Crystal & Method & Grain boundary segregation free energy [eV] \\
\hline
F in Al at 400 K & ML-DFT-r2SCAN & -0.79 \\
F dissolved in Pd at 550 K & ML-DFT-r2SCAN & -0.72 \\
potassium in hexagonal close-packed cobalt at 600 K & ML-DFT-r2SCAN & -1.75 \\
Bi dissolved in Co at 700 K & ML-DFT-r2SCAN & -1.06 \\
Nb dissolved in Ni at 800 K & ML-DFT-r2SCAN & -0.60 \\
iron in hexagonal close-packed cobalt at 650 K & ML-DFT-r2SCAN & -0.13 \\
H in hcp Co at 550 K & ML-DFT-r2SCAN & -0.18 \\
H in Al at 550 K & ML-DFT-r2SCAN & -0.20 \\
Ta dissolved in W at 800 K & ML-DFT-r2SCAN & -0.20 \\
Be in Au at 900 K & ML-DFT-r2SCAN & -0.51 \\
Br dissolved in Cu at 550 K & ML-DFT-r2SCAN & -1.14 \\
In in Ag at 600 K & ML-DFT-r2SCAN & -0.12 \\
Ga dissolved in W at 600 K & ML-DFT-r2SCAN & -1.00 \\
F dissolved in Cu at 450 K & ML-DFT-r2SCAN & -0.99 \\
I in Pt at 600 K & ML-DFT-r2SCAN & -1.03 \\
Li in Co at 700 K & ML-DFT-r2SCAN & -0.23 \\